Estimates for ideal, clean interfaces

ZrRu(110)/Ni2Si(101) junction / ML-r2SCAN+rVV10 / work per unit area to separate the interface into two free surfaces 4.2 J/m^2
ZrMo2(110)/Ir(100) junction / ML-r2SCAN+rVV10 / work per unit area to separate the interface into two free surfaces 5.87 J/m^2